ML-r2SCAN predicts that BaSr2Pt9 (R-3m, rhombohedral) has a bulk modulus of 146 GPa.

ML-r2SCAN gives Sr2Zn12CdO15 (I-4) a static dielectric constant of 11.8.

ML-r²SCAN+rVV10 gives CuC6N2H4SCl (Ima2, orthorhombic) an electron effective mass of 3.9 m_e.

ML-HSE06 + SOC gives Mg0.6875Hg0.3125Te/Cd0.4375Hg0.5625Te, coherently strained to (001)-oriented CdTe (remark: this method failed a lab check) an electron barrier from the first layer into the second of -0.80 eV.

ML-HSE06 gives Ge8Si15CS48 (P1, triclinic) a predicted band gap of 2.84 eV.

ML-r2SCAN predicts that Ge10Sb33Te57 glass (remark: a learned potential made the glass) has a static dielectric constant of 41.8.

ML-r²SCAN+U and HSE06 gives Ni13VO16 (P4/mmm, tetragonal) a static dielectric constant of 12.0.

ML-r2SCAN gives (SiO2)0.595(MgO)0.379(Y2O3)0.026 glass (remark: a learned potential made the glass) a predicted gap with tail states of 4.42 eV.